Surrogate-model predictions

Task: estimate the surrogate HSE result for Al on Zr's site next to W on Zr's site in monoclinic ZrO2 [P21/c].
Answer: binding energy ((Al$_{\mathrm{Zr}}$-W$_{\mathrm{Zr}}$)$^{-1}$ from Al$_{\mathrm{Zr}}^{-1}$ + W$_{\mathrm{Zr}}^{0}$, positive = bound) 0.11 eV

Task: estimate the ML-predicted HSE result for the Ag–Sn complex (Ag$_{\mathrm{Si}}$–Sn$_{\mathrm{Si}}$) in Si.
Answer: binding energy (Fermi level in the middle of the gap, positive = bound) 0.29 eV